{"compound": "RaInAsSe", "space_group": "Pmc21", "method": "ML-r²SCAN+rVV10", "hydrostatic bulk modulus [GPa]": 39}
{"compound": "indium (110) deposited on barium telluride (100)", "method": "ML-r²SCAN+rVV10 with HSE06 band edges", "remark": "this method failed a lab check", "hole barrier [eV]": 1.3}
{"compound": "RhIr14Zn", "space_group": "Amm2", "method": "ML-r2SCAN meta-GGA", "resistivity times mean free path along best axis [×10⁻¹⁶ Ω m²]": 6.5}
{"compound": "Gd6Zr6N11", "space_group": "Cm", "method": "ML-r2SCAN meta-GGA", "Young's modulus [GPa]": 305}
{"compound": "VAlTeO6", "space_group": "P-31c", "method": "ML-r2SCAN meta-GGA", "elastic constant (C12) [GPa]": 150}
{"compound": "NiRh2As", "space_group": "Cmcm", "method": "ML-r2SCAN meta-GGA", "size of the spin polarisation at Fermi level [%]": 24}
{"compound": "BiAl2S4", "space_group": "P4/nnc", "system": "N replacing S", "method": "ML-r²SCAN with HSE06 band edges", "remark": "further charges may be stable", "transition level below conduction band (0/-1) [eV]": 2.6}
{"compound": "Sr4SiP4", "space_group": "P42/nmc", "method": "ML-r²SCAN+rVV10 shifted to the HSE06 gap", "efficiency of an ideal solar cell 0.5 μm thick by direct absorption [%]": 20}
{"compound": "non-crystalline Te0.67Y0.3Al0.03O1.84", "method": "ML-r²SCAN with HSE06's shift", "remark": "a learned potential made the glass; this method failed a lab check", "refractive index at 633 nm": 2.05}
{"compound": "CoAsTe", "space_group": "P213", "method": "ML-r2SCAN meta-GGA", "r2SCAN gap without the coupling [eV]": 0.6}
{"compound": "non-crystalline Ta0.76Nb0.18Mg0.06O2.41", "method": "ML-r²SCAN with HSE06's shift", "remark": "a learned potential made the glass; this method failed a lab check", "refractive index at 633 nm": 2.10}
{"compound": "AgGa2PSe2", "space_group": "I-4m2", "system": "at 300 K", "method": "ML-r²SCAN+rVV10", "median lifetime (heat carriers) [ps]": 5}
{"compound": "Ti8InAs3Ir4", "space_group": "P2/m", "method": "ML-r2SCAN meta-GGA", "bulk over shear modulus": 2.3}
{"compound": "ZrPt9Mg2", "space_group": "P4/mmm", "method": "ML-r2SCAN meta-GGA", "wavelength (dip in reflectance) [nm]": 701}
{"compound": "La3IrSi3", "space_group": "C2/m", "method": "ML-r2SCAN meta-GGA", "volume [Å³/atom]": 24}
{"compound": "NaGdMnTe3", "space_group": "Cmcm", "method": "ML-r²SCAN+rVV10 shifted to the HSE06 gap", "estimated onset above band gap [eV]": 0.20}